At the ML-HSE06 + spin-orbit coupling level, Ge/Zn0.125Mg0.875S on GaAs(001) (remark: this method failed a lab check) shows an electron barrier from the first layer into the second of 0.4 eV.
According to ML-HSE06 + spin-orbit coupling, GaAs0.375Sb0.625/In0.625Al0.375As0.1875P0.8125 on In0.25Ga0.75As(001) (remark: this method failed a lab check) has an electron barrier from the first layer into the second of 0.1 eV.
At the ML-HSE06 + spin-orbit coupling level, the Al0.6875Ga0.3125P/aluminum arsenide interface, (001) orientation, at the in-plane lattice constant of GaAs (remark: this method failed a lab check) shows an electron barrier from the first layer into the second of 0.3 eV.
At the ML-HSE06 + spin-orbit coupling level, the In0.375Al0.1875Ga0.4375As/AlAs0.3125Sb0.6875 interface, (001) orientation, at the in-plane lattice constant of GaSb (remark: this method failed a lab check) shows an electron barrier from the first layer into the second of 0.9 eV.
According to ML-HSE06 + spin-orbit coupling, the In0.0625Al0.125Ga0.8125As/In0.125Al0.625Ga0.25As0.375P0.625 interface, (001) orientation, at the in-plane lattice constant of GaAs (remark: this method failed a lab check) has an electron barrier from the first layer into the second of 0.0 eV.
According to ML-HSE06 + spin-orbit coupling, the Zn0.5Mg0.5Se/Al0.4375Ga0.5625As interface, (001) orientation, at the in-plane lattice constant of GaP (remark: this method failed a lab check) has an electron barrier from the first layer into the second of 0.1 eV.
At the ML-HSE06 + spin-orbit coupling level, the In0.5625Al0.0625Ga0.375As/germanium interface, (110) orientation, at the in-plane lattice constant of Ge (remark: this method failed a lab check) shows an electron barrier from the first layer into the second of 0.2 eV.
According to ML-HSE06 + spin-orbit coupling, the In0.1875Ga0.8125As0.5625P0.4375/In0.6875Al0.125Ga0.1875As0.6875Sb0.3125 interface, (001) orientation, at the in-plane lattice constant of InP (remark: this method failed a lab check) has an electron barrier from the first layer into the second of -0.1 eV.
At the ML-HSE06 + spin-orbit coupling level, Al0.5Ga0.5Sb/In0.8125Al0.1875As on Al0.75Ga0.25Sb(001) (remark: this method failed a lab check) shows an electron barrier from the first layer into the second of -1.1 eV.
At the ML-HSE06 + spin-orbit coupling level, the In0.875Al0.125As0.1875P0.8125/Hg0.3125Cd0.6875S interface, (001) orientation, at the in-plane lattice constant of GaAs (remark: this method failed a lab check) shows an electron barrier from the first layer into the second of -0.8 eV.
According to ML-HSE06 + spin-orbit coupling, the Hg0.125Zn0.875Se/Al0.25Ga0.75P0.6875Sb0.3125 interface, (110) orientation, at the in-plane lattice constant of MgS (remark: this method failed a lab check) has an electron barrier from the first layer into the second of 0.4 eV.
According to ML-HSE06 + spin-orbit coupling, the Hg0.375Zn0.625Te/Hg0.3125Mg0.6875Te interface, (001) orientation, at the in-plane lattice constant of Zn0.5625Cd0.4375Te (remark: this method failed a lab check) has an electron barrier from the first layer into the second of 0.3 eV.